Q: What does ML-r2SCAN meta-GGA give for the (112) face of LaAg₂Sn₂ (I4/mmm)?
A: The E_surf is 0.77 J m⁻².

Q: What does ML-r2SCAN+rVV10 give for the (01-18) surface of HgGeS2 (R-3m)?
A: The E_surf is 0.21 J m⁻².